Estimates for ideal, clean interfaces

crystal  theory  remark  result
AlF3 (0001) covered by BaSiO3 (001)  ML-estimated r²SCAN+rVV10  -  separation work 0.57 J m⁻²
Pnnm RuP2(001) on I4/mmm RbAgO(101)  ML-estimated r²SCAN+rVV10  -  separation work 1.22 J m⁻²
ZnTe (100) covered by OsAs2 (101)  ML-estimated r²SCAN+rVV10  -  separation work 1.18 J m⁻²
Ir (001)/rock salt-structured VN (001)  ML-estimated r²SCAN+rVV10  this method has passed no lab check, and failed one on pairs that react  ideal work of separation (W_sep) 3.21 J m⁻²
V3Ge (110) covered by HoTl (111)  ML-estimated r²SCAN+rVV10  -  separation work 3.29 J m⁻²
Fm-3m Co2MnSn(100) on Fm-3m Cu(110)  ML-estimated r²SCAN+rVV10  -  separation work 3.63 J m⁻²
Cu (111)/BN (110) (zinc blende type)  ML-estimated r²SCAN+rVV10  this method failed its lab check  ideal work of separation (W_sep) 1.25 J m⁻²
KH (110) covered by Sr3SiO (100)  ML-estimated r²SCAN+rVV10  -  separation work 0.55 J m⁻²
RbTbS2 (10-14) covered by Ag2SiO3 (011)  ML-estimated r²SCAN+rVV10  -  separation work 1.24 J m⁻²
VB2 (10-12) covered by TaN (10-10) (P-6m2)  ML-estimated r²SCAN+rVV10  -  separation work 3.56 J m⁻²
CaO (100) covered by Ta2Ni (110)  ML-estimated r²SCAN+rVV10  this method failed a lab check: work of separation  separation work 1.51 J m⁻²
Co2FeAl (111) covered by V3B2 (100)  ML-estimated r²SCAN+rVV10  -  separation work 5.47 J m⁻²
PbI2 (0001) covered by Co2MnSi (111)  ML-estimated r²SCAN+rVV10  this method failed a lab check: work of separation  separation work 0.92 J m⁻²
Sc2S3 (001) covered by Mo3Te4 (01-12)  ML-estimated r²SCAN+rVV10  this method failed a lab check: work of separation  separation work 0.53 J m⁻²
K2SiF6 (111) covered by Mg (0001)  ML-estimated r²SCAN+rVV10  this method failed a lab check: work of separation  separation work 0.06 J m⁻²
Ge (100) covered by Ga4GeO8 (201)  ML-estimated r²SCAN+rVV10  -  separation work 1.24 J m⁻²
I4/m Ti4O5(100) on P-6m2 MoP(10-10)  ML-estimated r²SCAN+rVV10  -  separation work 2.69 J m⁻²
trigonal GeO2 (10-11) covered by Bi (01-12)  ML-estimated r²SCAN+rVV10  this method failed a lab check: work of separation  separation work 0.89 J m⁻²
Sc2C (01-11) covered by CrB (111)  ML-estimated r²SCAN+rVV10  -  separation work 3.53 J m⁻²
CuAu3 (111) covered by Ti (10-11)  ML-estimated r²SCAN+rVV10  -  separation work 3.94 J m⁻²
RuAl (100) covered by ZrSi (111)  ML-estimated r²SCAN+rVV10  -  separation work 4.79 J m⁻²
rhombohedral Ga2O3 (10-11) covered by Ti3O (10-10)  ML-estimated r²SCAN+rVV10  this method failed a lab check: work of separation  separation work 3.47 J m⁻²
ZrB2 (10-11) covered by Co2MnGa (110)  ML-estimated r²SCAN+rVV10  -  separation work 3.93 J m⁻²
Ca2AsI (10-14) covered by tetragonal YSi2 (001)  ML-estimated r²SCAN+rVV10  this method failed a lab check: work of separation  separation work 0.74 J m⁻²
SrH2 (001) covered by GeS (100)  ML-estimated r²SCAN+rVV10  -  separation work 0.46 J m⁻²
RuSi (110) covered by NbAu2 (10-10)  ML-estimated r²SCAN+rVV10  this method failed a lab check: work of separation  separation work 4.39 J m⁻²
orthorhombic CsPbBr3 (010) covered by Hf5Si3 (10-11)  ML-estimated r²SCAN+rVV10  this method failed a lab check: work of separation  separation work 1.77 J m⁻²
Pt2Ge3 (100) covered by Ta2AlC (0001)  ML-estimated r²SCAN+rVV10  -  separation work 4.08 J m⁻²
Al(001) on SrF2(111) (fluorite structure)  ML-estimated r²SCAN+rVV10  this method failed a lab check: a work of adhesion's change between two substrates  ideal work of separation (W_sep) 0.35 J m⁻²
hexagonal MoTe2 (0001) covered by BeO (0001)B  ML-estimated r²SCAN+rVV10  -  separation work 0.39 J m⁻²
Pt(001) on YB2(10−11) (aluminium diboride structure)  ML-estimated r²SCAN+rVV10  this method has passed no lab check, and failed one on pairs that react  ideal work of separation (W_sep) 4.41 J m⁻²
BaMg2Sb2 (10-11) covered by TmN (100)  ML-estimated r²SCAN+rVV10  -  separation work 0.68 J m⁻²